Estimates, from a fitted model

Each compound, then its ML-estimated band gap [eV]
CdIn2Se2S2 1.9
K3In3Ge7Se20 2.2
LiScW2.88Mo0.12O8 1.4
Br3La3O6W 3.6
KNiH3 1.9
K2La4Cd3Ge3S16 3.0
K4Mg(GeSe3)2 2.5
Ba2NiC2BrN3 2.2
Sn0.3Bi4Ge0.7Te7 0.20
Nd3WI1.8Br1.2O6 2.8
Sn0.3Si0.7S2 3.0
Cu2S1.02HgGeSe2.98 1.0
Al0.91Ga0.09As0.556Sb0.444 1.6
Li6Eu4Cd3Ge7Se22 2.1
CsPbI0.9Br2.1 2.2
La5P2S9Cl3 3.1
InCuS1.2Mo0.8O8 1.9
CsPrSe2 2.9
Cs3Bi0.6As1.4Br9 2.4
Sr0.85Eu0.15HBr (P4/nmm) 2.6
Ca2SnTe4 0.78
Ga1.8Cu0.11Se2.89 2.0
LaCdO3 3.4
Cs0.03K1.97CdI4 3.6
Cd0.5Zn0.5S0.92Se0.08 2.7
Ta2SCl1.5I0.5O11 4.1
TaV3Ag10O15 2.1
Bi3TmSn2Se8 0.56
EuCr5O8 1.7
Cs2Zr0.8Te0.2Br6 2.9
Bi1.14As0.86S0.27O2.73 2.6
SmCu2.1Na0.9S3 2.0